Surrogate-model predictions

estimated r2SCAN+rVV10 run on V(100) (Im-3m) grown on InGaAs2(001) (P-4m2) [zincblende (100)] (remark: this method failed a lab check: work of separation) finished: work of separation = 3.2 J/m2
estimated r2SCAN+rVV10 run on P63/mmc TaS2(0001) on Fm-3m Ni(110) finished: work of separation = 2.2 J/m2
estimated r2SCAN+rVV10 run on Fm-3m CaF2(110) on R-3c NdAlO3(10-11) finished: work of separation = 1.1 J/m2
estimated r2SCAN+rVV10 run on Hf(10-11) (P6_3/mmc) grown on NiAs(10-11) (P6_3/mmc) finished: work of separation = 4 J/m2
estimated r2SCAN+rVV10 run on Pt5Se4(001) (P2_1/c) grown on NiSi2(110) (Fm-3m) finished: work of separation = 1.6 J/m2
estimated r2SCAN+rVV10 run on Zr(0001) on GeO2(100) (rutile structure) (remark: this method failed a lab check: a work of adhesion's change between two substrates) finished: work of separation = 5.6 J/m2
estimated r2SCAN+rVV10 run on TaIr3(100) (Pm-3m) grown on La(0001) (P6_3/mmc) finished: work of separation = 4.1 J/m2
estimated r2SCAN+rVV10 run on SrHg(111) (Pm-3m) grown on TaIr3(111) (Pm-3m) finished: work of separation = 2.6 J/m2